# Learned estimates of DFT results for real and hypothetical materials (not first-principles results)

ML-DFT (r2SCAN) run on WGe2 on Si(111), with segregated Ca finished: interfacial energy σ = 0.74 J m-2
ML-r2SCAN+rVV10 with HSE06 band edges run on Pnma LaScO3(001) on P-4m2 AlInP2(112) [zincblende (110)] finished: band offset VBM(LaScO3) − VBM(AlInP2) = -2.47 eV
ML-r2SCAN+rVV10 run on Ga (010)/C (111) (diamond type) interface (remark: this method failed a lab check) finished: interface separation energy = 0.82 J m-2
ML-DFT (r2SCAN) run on crystalline Mo3NbN4 on amorphous HfO2 with 7 O/nm² between them (remark: a learned potential made the glass; this method failed a lab check) finished: metal gate effective work function = 5.30 eV
ML-r2SCAN+rVV10 with HSE06 band edges run on Bi (01-12)/1L-BiOBr junction (remark: this method failed a lab check) finished: barrier height Φ_Bn = -0.34 eV
an ML model of a learned potential run on amorphous Mg54Al34Si12 oxide finished: density (d) = 2.84 g/cm^3
ML-DFT (r2SCAN) run on InP4 (space group C2/c) finished: average linear thermal expansion coefficient at 300 K = 10.3 ×10⁻⁶ K⁻¹
ML-r2SCAN+rVV10 run on GeS2 (space group I213) finished: electron band mass = 1.27 m_e
ML-r2SCAN+rVV10 run on Ir(001) on SrF2(110) (fluorite structure) (remark: this method failed a lab check) finished: interface separation energy = 0.61 J m-2
ML-r2SCAN+rVV10 with HSE06 band edges run on Al(001) on LiYF4(101) (scheelite structure) finished: barrier height Φ_Bn = 3.41 eV
ML-DFT (r2SCAN) run on Zr4La4O11 (space group P-3) (remark: without LO-TO splitting) finished: maximum zone-center phonon frequency (no LO-TO splitting) = 617 cm-1
ML-r2SCAN+rVV10 with HSE06 band edges run on IrTe2/1L-MoSe2 junction (remark: this method failed a lab check) finished: barrier height Φ_Bn = 0.98 eV
ML-DFT-PBEsol run on RuMnP (space group P-6m2) finished: room-temperature resistivity = 56 μΩ·cm
ML-r2SCAN+U+rVV10 run on Rb3Ge2Br3Cl6 (space group P21/m) finished: electron band mass = 1.13 m_e
ML-hybrid DFT (HSE06) run on SrB2S4 (space group Cc), S self-interstitial (S_{i}) (remark: further charges may be stable) finished: charge-state transition level (+/0) referenced to the VBM = 0.55 eV
ML-DFT (r2SCAN) run on Tl3Sr3S (space group P2_1/m) finished: room-temperature resistivity = 85 μΩ·cm
ML-DFT (r2SCAN) run on AgAu5 (space group R32) finished: room-temperature resistivity = 4.43 μΩ·cm
ML-r2SCAN with HSE06's shift run on 56.2La2O3–31.2ZrO2–12.5BaO glass (mol%) (remark: a learned potential made the glass; this method failed a lab check) finished: estimated Tauc-plot optical bandgap = 5.00 eV
ML-DFT (r2SCAN) run on ReNb11B12(0 0 1) surface (space group Pm) finished: surface energy σ = 3.36 J m-2
ML-r2SCAN with HSE06 band edges run on SnO2 (space group P3221), Cl on O's site (remark: further charges may be stable) finished: charge-state transition level (+/0) referenced to the VBM = 3.28 eV
ML-DFT (r2SCAN) run on MgCuF4 (space group Cmmm) finished: effective hole mass = 8.5 m_e
ML-r2SCAN+U run on VMgY2O6(0 1 0) surface (space group P2_1/c), from the bulk band edges finished: VBM depth below vacuum = 5.26 eV
ML-DFT (r2SCAN) run on Nb2CaSr3O9 (space group P2_1/c) finished: average linear thermal expansion coefficient at 300 K = 9.5 ×10⁻⁶ K⁻¹
ML-DFT (r2SCAN) run on I in the Pt matrix (T = 850 K) finished: Gibbs free energy of grain boundary segregation = -0.97 eV
ML-HSE06 + spin-orbit coupling run on Al0.5Ga0.5As/In0.1875Al0.8125As0.0625P0.9375 on Si(110) (remark: this method failed a lab check) finished: band offset CBM(In0.1875Al0.8125As0.0625P0.9375) − CBM(Al0.5Ga0.5As) = -0.22 eV
ML-hybrid DFT (HSE06) run on Be2SiN2Se (space group I-4m2) finished: estimated band gap = 3.37 eV
ML-DFT (r2SCAN) run on In8GaMg2 (space group P4/mmm) finished: estimated band gap = 0.00 eV
ML-r2SCAN+rVV10 run on Ra2P2S6 (space group P2_1/c) finished: enthalpy of formation = -1.38 eV atom⁻¹
ML-r2SCAN+rVV10 with HSE06 band edges run on Ta2GaC (0001)/BaHCl (001) (remark: this method failed a lab check) finished: barrier height Φ_Bn = 1.27 eV
ML-DFT (r2SCAN) run on Ta0.42Y0.3Ga0.28O0.96N0.64 glass (remark: a learned potential made the glass) finished: estimated gap with tail states = 2.80 eV
ML-r2SCAN+rVV10 run on Al2Ti(2 1 1) surface (space group Fd-3m) finished: surface energy σ = 1.83 J m-2
ML-r2SCANh run on Ca3UN4 (space group I4/mmm), neutral N vacancy, N-rich finished: ΔE_f = 3.03 eV